Neural-network predictions

Within ML-r2SCAN, the Al2GeS (110) surface (space group I-42d) (from the bulk band edges) is found to have an ionization potential (IP) of 5.3 eV.
the IrAsSe (100) surface (space group P2_13) (from the bulk band edges) was studied in ML-r2SCAN, where its ionization potential (IP) equals 5.8 eV.
the Y8W11O46 (41-1) surface (space group P2) (from the bulk band edges) was studied in ML-r2SCAN+U, where its ionization potential (IP) equals 6.6 eV.
Within ML-r2SCAN, the (103) surface of Ge9Te4S16 (space group I-4) (from the bulk band edges) is found to have an ionization potential (IP) of 6.1 eV.